ML estimates for real and hypothetical materials (not first-principles results):

Compound, Functional, Remark, W_sep [J/m²]
orthorhombic Pd3B (001) on an orthorhombic ZnSb (100) substrate, ML-r2SCAN+rVV10, this method failed a lab check, 1.99
hexagonal LaZn5 (11-21) on a cubic RbH (100) substrate, ML-r2SCAN+rVV10, this method failed a lab check, 0.67
cubic HfN (100) on a cubic CaTe (100) substrate, ML-r2SCAN+rVV10, this method failed a lab check, 0.75
L12 NbIr3 (111) on a trigonal SrMg2Sb2 (0001) substrate, ML-r2SCAN+rVV10, this method failed a lab check, 2.15
tetragonal ZrSiS (001) on a rhombohedral YOF (0001) substrate, ML-r2SCAN+rVV10, this method failed a lab check, 0.36
P-3m1 BaMg2P2(0001) on R3m Sb2TeSe2(0001), ML-r2SCAN+rVV10, this method failed a lab check, 0.41
cubic Fe (110) on a tetragonal GdSi2 (001) substrate, ML-r2SCAN+rVV10, this method failed a lab check, 3.53
Fm-3m LaS(100) on Pm-3m Sc3InN(111), ML-r2SCAN+rVV10, this method failed a lab check, 1.70
rock-salt NdS (100) on a trigonal BaMg2Bi2 (10-11) substrate, ML-r2SCAN+rVV10, this method failed a lab check, 0.72
monoclinic TaSe3 (10-2) on an orthorhombic Ag2BaSnSe4 (100) substrate, ML-r2SCAN+rVV10, this method failed a lab check, 0.22
fcc Au (111) on a tetragonal CdSnP2 (110) substrate, ML-r2SCAN+rVV10, this method failed a lab check, 1.46
cubic Ag2O (110) on a hexagonal GaN (10-10) substrate, ML-r2SCAN+rVV10, this method failed a lab check, 1.85